Within ML-HSE06+SOC, InxGa1−xAs (x = 0.3125)/AlAs1−xPx (x = 0.0625) (substrate: GaAs(001)) (remark: this method failed a lab check) is found to have an Ev(In0.3125Ga0.6875As) - Ev(AlAs0.9375P0.0625) of 0.7 eV. In0.75Al0.1875Ga0.0625As/cadmium telluride (substrate: GaSb(001)) was studied in ML-HSE06+SOC (remark: this method failed a lab check), where its Ev(In0.75Al0.1875Ga0.0625As) - Ev(CdTe) equals -0.1 eV. InxAl1−xP (x = 0.25)/AlAs1−xPx (x = 0.375) (substrate: GaP(001)) was studied in ML-HSE06+SOC (remark: this method failed a lab check), where its Ev(In0.25Al0.75P) - Ev(AlAs0.625P0.375) equals -0.2 eV. InxGa1−xAs (x = 0.0625)/AlxGa1−xAs (x = 0.1875) (substrate: In0.3125Ga0.6875As0.9375P0.0625(001)) was studied in ML-HSE06+SOC (remark: this method failed a lab check), where its Ev(In0.0625Ga0.9375As) - Ev(Al0.1875Ga0.8125As) equals 0.1 eV. Within ML-HSE06+SOC, In0.25Al0.75As/MgS0.625Se0.375 on GaAs(110) (remark: this method failed a lab check) is found to have an Ev(In0.25Al0.75As) - Ev(MgS0.625Se0.375) of 2.0 eV. AlAs1−xSbx (x = 0.0625)/InxAl1−xP (x = 0.5) (substrate: GaAs(110)) was studied in ML-HSE06+SOC (remark: this method failed a lab check), where its Ev(AlAs0.9375Sb0.0625) - Ev(In0.5Al0.5P) equals 0.4 eV. In0.4375Al0.5625As0.5P0.5/gallium antimonide (substrate: InAs(110)) was studied in ML-HSE06+SOC (remark: this method failed a lab check), where its Ev(In0.4375Al0.5625As0.5P0.5) - Ev(GaSb) equals -0.9 eV. cadmium selenide/InAs0.3125P0.4375Sb0.25 (substrate: GaSb(110)) was studied in ML-HSE06+SOC (remark: this method failed a lab check), where its Ev(CdSe) - Ev(InAs0.3125P0.4375Sb0.25) equals -0.9 eV. Within ML-HSE06+SOC, Si1−xGex (x = 0.0625)/Si1−xGex (x = 0.03125) (substrate: Si0.25Ge0.75(110)) (remark: this method failed a lab check) is found to have an Ev(Si0.9375Ge0.0625) - Ev(Si0.96875Ge0.03125) of 0.0 eV. ZnSe/In0.125Al0.6875Ga0.1875As0.75Sb0.25 on Ge(110) was studied in ML-HSE06+SOC (remark: this method failed a lab check), where its Ev(ZnSe) - Ev(In0.125Al0.6875Ga0.1875As0.75Sb0.25) equals -1.2 eV. Within ML-HSE06+SOC, In0.75Ga0.25As0.5625P0.4375/InAs1−xPx (x = 0.375) (substrate: InP(001)) (remark: this method failed a lab check) is found to have an Ev(In0.75Ga0.25As0.5625P0.4375) - Ev(InAs0.625P0.375) of -0.1 eV. Al0.25Ga0.75As0.8125P0.1875/GaAs1−xSbx (x = 0.0625) (substrate: GaAs(110)) was studied in ML-HSE06+SOC (remark: this method failed a lab check), where its Ev(Al0.25Ga0.75As0.8125P0.1875) - Ev(GaAs0.9375Sb0.0625) equals -0.3 eV. In0.75Al0.25As/Hg0.1875Cd0.8125Te on AlSb(001) was studied in ML-HSE06+SOC (remark: this method failed a lab check), where its Ev(In0.75Al0.25As) - Ev(Hg0.1875Cd0.8125Te) equals -0.2 eV. GaAs1−xSbx (x = 0.4375)/In0.1875Al0.8125As0.25Sb0.75 (substrate: InP(001)) was studied in ML-HSE06+SOC (remark: this method failed a lab check), where its Ev(GaAs0.5625Sb0.4375) - Ev(In0.1875Al0.8125As0.25Sb0.75) equals 0.0 eV. InAs0.0625Sb0.9375/In0.375Al0.5Ga0.125Sb on In0.625Ga0.375Sb(001) was studied in ML-HSE06+SOC (remark: this method failed a lab check), where its Ev(InAs0.0625Sb0.9375) - Ev(In0.375Al0.5Ga0.125Sb) equals 0.2 eV. Within ML-HSE06+SOC, Al0.3125Ga0.6875As0.625Sb0.375/indium phosphide (substrate: AlAs0.5Sb0.5(001)) (remark: this method failed a lab check) is found to have an Ev(Al0.3125Ga0.6875As0.625Sb0.375) - Ev(InP) of 0.7 eV.